Estimated by a model fitted to DFT

Q: What does ML-estimated HSE06 give for a defect pair of a Be-for-Si substitution and vanadium at an interstitial site in 3C-SiC in F4̄3m?
A: The pairing energy for EF = Ev + Eg/2 (> 0 is attractive) is 3.76 eV.

Task: estimate the surrogate HSE06 result for the C_{Ga}–Y_{Ga} complex in hexagonal GaN.
Answer: pairing energy for (C_{Ga}–Y_{Ga})• formed from C_{Ga}• + Y_{Ga}× (> 0 is attractive) 0.6 eV

Task: estimate the estimated HSE06 result for the Ga_{Zr}–V_{Zr} complex in monoclinic ZrO₂ in P2₁/c.
Answer: pairing energy for (Ga_{Zr}–V_{Zr})• formed from Ga_{Zr}• + V_{Zr}× (> 0 is attractive) 1.22 eV

Q: What does ML-estimated HSE06 give for the Al_{Ca}–N_{F} complex in cubic CaF₂?
A: The pairing energy for neutral pair from neutral constituents (> 0 is attractive) is 6.45 eV.